Properties predicted by machine learning for known or invented materials:

| crystal | space group | functional | average linear CTE at 300 K (r2SCAN) [ppm/°C] |
|---|---|---|---|
| WTiN2 | R-3m | ML-r²SCAN, quasi-harmonic to first order | 7.7 |